Task: estimate the ML-r²SCAN+rVV10 with HSE06 band edges result for CoAl (110) deposited on Al2SiO5 (001) (andalusite type).
Answer: Schottky barrier to the conduction band 3.51 eV

Q: What does ML-r²SCAN+rVV10 with HSE06 band edges give for the L12 Ni3Si (110)/rhombohedral CaPdF6 (01-12) interface (remark: this method failed a lab check)?
A: The Schottky barrier to the conduction band is 0.85 eV.

Q: What does ML-DFT-r2SCAN give for the (010) face of orthorhombic ZrSr7N6 [Ibam]?
A: The ionisation energy is 1.96 eV.

Q: What does ML-HSE06 + SOC give for the junction between In0.125Al0.75Ga0.125As and AlSb0.375As0.625, (110) orientation, at the in-plane lattice constant of GaAs (remark: this method failed a lab check)?
A: The conduction-band offset (second layer minus the first layer) is -0.23 eV.

Q: What does ML-DFT-r2SCAN give for SrHAsO4·H2O [Pbca]?
A: The bulk modulus B is 50.9 GPa.

Task: estimate the ML-DFT-r2SCAN result for iodine in copper at 750 K.
Answer: free energy of grain boundary segregation -1.27 eV

Q: What does ML-DFT-r2SCAN give for the (0001) face of trigonal Zn3Zr14La2Ge11 [P-3m1]?
A: The E_surf is 1.31 J/m2.

Q: What does ML-r²SCAN+rVV10 give for Sb (01-12)/monolayer phosphorene?
A: The unrelaxed work of separation W_sep is 0.40 J/m2.

Task: estimate the ML-DFT-r2SCAN result for monoclinic C20H10F6 [C2/c].
Answer: isotope-pure κ_ph at room temperature, averaged over directions (BTE, r2SCAN) 1.63 W/m-K

Q: What does ML-DFT-r2SCAN give for monoclinic TaAlMnO5 [Cc]?
A: The bulk modulus B is 157 GPa.

Q: What does ML-DFT-r2SCAN give for melt-quenched amorphous iron-hafnium-chromium-phosphorus (71 at.% Fe, 9 at.% Hf, 4 at.% Cr and 16 at.% P) (remark: a learned potential made the glass)?
A: The formation energy is -0.12 eV per atom.

Task: estimate the ML-r²SCAN+rVV10 result for amorphous La69Y31 oxynitride with 10% N (remark: a learned potential made the glass).
Answer: E 80 GPa

Q: What does ML-r²SCAN+U+rVV10 give for cubic Fe2VRb3Fr2Br13 [Fm-3m]?
A: The predicted energy gap is 1.00 eV.

Q: What does ML-DFT-r2SCAN give for orthorhombic CuCaSrO3 [Imm2]?
A: The conduction-band effective mass is 1.67 mₑ.

Task: estimate the ML-r²SCAN+rVV10 result for bilayer PbAs2Se4 (remark: this method failed a lab check).
Answer: interlayer separation energy 0.323 J/m2

Task: estimate the ML-r²SCAN+rVV10 result for the hexagonal Tm (10-10)/HfO2 (010) (Pbca) interface (remark: this method failed a lab check).
Answer: work of interfacial separation 2.72 J/m2

Q: What does an ML model of the study of adsorption in HSE06+D4 (starting from r²SCAN's structures) give for the (001) surface of Sr3Mg3Ni3SnGe7 [I-4m2]?
A: The adsorption energy of hydrogen from HSE06 with the D4 dispersion correction is -0.24 eV.

Q: What does ML-r²SCAN with HSE06's shift give for glassy Hf-Ta-Al-Pb-O (cation ratio Hf:Ta:Al:Pb = 54:23:17:6) (remark: a learned potential made the glass; this method failed a lab check)?
A: The predicted band gap energy by the Tauc method is 4.79 eV.

Q: What does ML-DFT-HSE06 give for monoclinic C3H7ClOSn [P2_1/c]?
A: The predicted energy gap is 4.70 eV.

Task: estimate the ML-r²SCAN with HSE06 band edges result for an O interstitial in tetragonal WMgO4 [P4/nbm] (in the growth that favours it most) (remark: further charges may be stable).
Answer: formation energy ΔE_f with the Fermi level at the center of the bandgap 3.23 eV

Q: What does ML-r²SCAN+rVV10 with HSE06 band edges give for Mg (0001) deposited on SnO2 (100) (rutile type)?
A: The Schottky barrier to the conduction band is -0.72 eV.

Task: estimate the ML-r²SCAN+rVV10 result for trigonal Ni3Mn2Zr3Br22 [P-31m].
Answer: conduction-band effective mass 10.5 mₑ

Task: estimate the ML model of a dielectric-dependent hybrid + SOC result for the junction between β-Ga1.75Al0.25O3 and β-In0.5Al0.5GaO3, (010) orientation, at the in-plane lattice constant of β-Ga2O3 (remark: this method failed a lab check).
Answer: conduction-band offset (second layer minus the first layer) -0.36 eV

Q: What does ML-DFT-r2SCAN give for cubic PdS2 [Fd-3m]?
A: The predicted energy gap is 0.61 eV.